formula; symmetry; system; functional; remark; result
SrTm2Lu2O8; C2/c; -; ML-r2SCAN+U; -; hole mass 3 m_e
In4Ga4Ni4Pt5; C2/c; -; ML-r2SCAN; -; bulk modulus 150 GPa
C10H9Br3N2; P-1; -; ML-r2SCAN+rVV10; -; energy of formation 0.0 eV/atom
(1 0 0) K2Ni(H2P2O7)2·2H2O surface; P-1; from the bulk band edges; ML-r2SCAN+U; -; ionization energy 7.0 eV
MgCo2O4; Pnma; -; ML-r2SCAN; -; electronic permittivity by r2SCAN 7.2
HfNbFe2As2; F-43m; (311) surface; an ML model of the study of adsorption in HSE06+D4 (starting from r2SCAN's structures); -; adsorption energy of O by HSE06+D4 -2.4 eV
TiNi2Ga in contact with SiGe(100); -; -; ML-r2SCAN with HSE06 band edges; this method failed a lab check; electron barrier 0.5 eV
ordered Zr0.5Ti0.5Sc4C5; Immm; neutral Zr vacancy (V_Zr), Zr-rich growth conditions; ML-r2SCAN; -; defect formation energy 5.8 eV
Sc8FeCoIr4; R-3m; -; ML-r2SCAN; -; energy of formation -0.7 eV/atom
Sb(0001)/Ta-terminated CuAl2-type Ta2B(001) interface; -; -; ML-r2SCAN+rVV10; this method failed a lab check; work of separation 2.2 J/m²
Rb2BeTiSe4; P-43m; -; ML-HSE06+D3; -; estimated band gap 2.8 eV
Rh2HfAl; Fm-3m; -; ML-r2SCAN; -; energy of formation -1.1 eV/atom
bilayer TiF4; -; -; ML-r2SCAN+rVV10; this method failed a lab check; work of separation 0.30 J/m²
Ba0.5Sr0.5TiO3/LaScO3 heterojunction grown on SrTiO3(001); -; -; an ML model of a dielectric-dependent hybrid+SOC; this method failed a lab check; electron barrier from the first layer into the second 2.7 eV
ZrV4Fe5; P4/mmm; -; ML-r2SCAN; -; shear modulus 75 GPa
(0 1 0) Bi2Ni2O5 surface; C2/m; from the bulk band edges; ML-HSE06; -; ionization energy 5.3 eV